Learned estimates of DFT results for real and hypothetical materials

When InGa3B3N7 (P-43m) is calculated with ML-r2SCAN, the isotope-pure κph at T = 300 K, averaged over directions (BTE, r2SCAN) is 45 W/(m·K).
We ran ML-r²SCAN+rVV10 on Mg3HgTe4 (R3m, No. 160) (temperature: 300) and found that its isotope-pure κph at T = 300 K, averaged over directions (BTE, r2SCAN) is 2.34 W/(m·K).
When NaNiV3O9 (Ama2, No. 40) (at 300 K) is calculated with ML-r2SCAN, the κ_lat without phonon-isotope scattering is 1.60 W/(m·K).
We ran ML-r²SCAN+U on LuO(OH) (P2_1/m, No. 11) (at 300 K) and found that its κ_lat without phonon-isotope scattering is 8.5 W/(m·K).
When KTl2CrF6 (P-1, No. 2) (at 300 K) is calculated with ML-r²SCAN+U, the κ_lat without phonon-isotope scattering is 0.63 W/(m·K).
We ran ML-r²SCAN+rVV10 on Tl4SiS4 (Cc) (temperature: 300) and found that its isotope-pure κph at T = 300 K, averaged over directions (BTE, r2SCAN) is 0.34 W/(m·K).
We ran ML-r²SCAN+rVV10 on SrTeS3 (Pnma) (at 300 K) and found that its κ_lat without phonon-isotope scattering is 0.88 W/(m·K).
When Ba4ZnTeO8 (Pnma, No. 62) (at 300 K) is calculated with ML-r²SCAN+rVV10, the κ_lat without phonon-isotope scattering is 1.94 W/(m·K).
When C10H12S4 (P-1) is calculated with ML-r²SCAN+rVV10, the isotope-pure κph at T = 300 K, averaged over directions (BTE, r2SCAN) is 1.96 W/(m·K).
We ran ML-r²SCAN+rVV10 on GaPSe3Te (P1) (at 300 K) and found that its κ_lat without phonon-isotope scattering is 2.90 W/(m·K).
We ran ML-r²SCAN+rVV10 on Mg3Al4Ga2Te4S8 (Fmmm, No. 69) (temperature: 300) and found that its isotope-pure κph at T = 300 K, averaged over directions (BTE, r2SCAN) is 3.9 W/(m·K).
We ran ML-r²SCAN+U on TiMgCl6 (R-3) (at 300 K) and found that its κ_lat without phonon-isotope scattering is 2.11 W/(m·K).
When Ce2Bi2Te3Se3 (P-31m) (at 300 K) is calculated with ML-r2SCAN, the κ_lat without phonon-isotope scattering is 1.64 W/(m·K).
We ran ML-r2SCAN on Mg6CO8 (I-42m) (temperature: 300) and found that its isotope-pure κph at T = 300 K, averaged over directions (BTE, r2SCAN) is 16.6 W/(m·K).
We ran ML-r²SCAN+rVV10 on Sr3AlSb3 (Pnma, No. 62) and found that its isotope-pure κph at T = 300 K, averaged over directions (BTE, r2SCAN) is 1.65 W/(m·K).
When GeMoO5 (P4/nmm, No. 129) is calculated with ML-r²SCAN+rVV10, the isotope-pure κph at T = 300 K, averaged over directions (BTE, r2SCAN) is 7.0 W/(m·K).
We ran ML-r²SCAN+rVV10 on GeAs2 (Pbam, No. 55) (at 300 K) and found that its κ_lat without phonon-isotope scattering is 11.3 W/(m·K).
When BaSrMgAs2 (Cmc21) (at 300 K) is calculated with ML-r²SCAN+rVV10, the κ_lat without phonon-isotope scattering is 2.42 W/(m·K).
We ran ML-r²SCAN+rVV10 on Cs2InTlTe4 (Immm) (temperature: 300) and found that its isotope-pure κph at T = 300 K, averaged over directions (BTE, r2SCAN) is 0.38 W/(m·K).
We ran ML-r2SCAN on MoSI (F-43m) (temperature: 300) and found that its isotope-pure κph at T = 300 K, averaged over directions (BTE, r2SCAN) is 4.6 W/(m·K).
When Ca4H2O7F2 (P21/c) (at 300 K) is calculated with ML-r2SCAN, the κ_lat without phonon-isotope scattering is 2.36 W/(m·K).
When Sc3Al14TlO26 (Pmmn) (at 300 K) is calculated with ML-r2SCAN, the κ_lat without phonon-isotope scattering is 5.9 W/(m·K).
We ran ML-r2SCAN on InPaN2 (R3m, No. 160) (at 300 K) and found that its κ_lat without phonon-isotope scattering is 6.7 W/(m·K).
We ran ML-r²SCAN+rVV10 on Pb7Bi4Se13 (C2/m, No. 12) and found that its isotope-pure κph at T = 300 K, averaged over directions (BTE, r2SCAN) is 0.75 W/(m·K).
When Fe6Co3Pb3Au3O19 (C2/c) (at 300 K) is calculated with ML-r²SCAN+U, the κ_lat without phonon-isotope scattering is 2.60 W/(m·K).
We ran ML-r2SCAN on KRb4NaTh4MoS14 (I4_1md, No. 109) and found that its isotope-pure κph at T = 300 K, averaged over directions (BTE, r2SCAN) is 0.76 W/(m·K).
We ran ML-r²SCAN+rVV10 on CsBaPSe4 (P2_1/m, No. 11) (at 300 K) and found that its κ_lat without phonon-isotope scattering is 0.44 W/(m·K).
We ran ML-r²SCAN+rVV10 on MnTl2CdGe3Se8 (Fmm2, No. 42) and found that its isotope-pure κph at T = 300 K, averaged over directions (BTE, r2SCAN) is 0.40 W/(m·K).
We ran ML-r2SCAN on Ca2Ga7SiTe10Se4 (C2/c) (at 300 K) and found that its κ_lat without phonon-isotope scattering is 0.59 W/(m·K).
When La6Ge3S14 (P3, No. 143) (temperature: 300) is calculated with ML-r2SCAN, the isotope-pure κph at T = 300 K, averaged over directions (BTE, r2SCAN) is 1.41 W/(m·K).
We ran ML-r²SCAN+rVV10 on Zn3Te2S (Cc, No. 9) (at 300 K) and found that its κ_lat without phonon-isotope scattering is 11.0 W/(m·K).
When ScV(PO4)2 (C2/m) (at 300 K) is calculated with ML-r²SCAN+U, the κ_lat without phonon-isotope scattering is 12.5 W/(m·K).